Values estimated by a neural network (not first-principles results).

When tetragonal Ca₂HBr₂F (No. 137) is calculated with ML-r2SCAN+rVV10, the compression modulus is 37.8 GPa.
When the SrZr₀.₇₅Hf₀.₂₅O₃/KNbO₃ heterojunction, (001) orientation, at the in-plane lattice constant of SrZrO₃ is calculated with an ML model of a dielectric-dependent hybrid + spin-orbit coupling (remark: this method failed a lab check), the CBO (KNbO₃ relative to SrZr₀.₇₅Hf₀.₂₅O₃) is -2.58 eV.